Surrogate-model predictions

{"compound": "antifluorite Li2O(111)/wurtzite-derived Zn2PN3(100) interface", "method": "surrogate r2SCAN+rVV10", "work of separation [J/m²]": 0.95}
{"compound": "B2 TiRe(111)/fluorite-type PrH2(110) interface", "method": "surrogate r2SCAN+rVV10", "work of separation [J/m²]": 2.91}
{"compound": "cubic SrN2O6(100)/hexagonal MgTe(11-20) interface", "method": "surrogate r2SCAN+rVV10", "work of separation [J/m²]": 0.73}
{"compound": "P42/mbc SeO2(100) on P41212 SiO2(101)", "method": "surrogate r2SCAN+rVV10", "work of separation [J/m²]": 2.07}